Values estimated by a neural network (not calculations).

We ran ML-r2SCAN+U on monoclinic BaMn3(P2O7)2 (#14) and found that its vibrational free energy at 200 K is 77.0 meV/atom.
When rhombohedral SrZr(H2PO2)6 (#148) is calculated with ML-r2SCAN+rVV10, the vibrational free energy at 200 K is 140.8 meV/atom.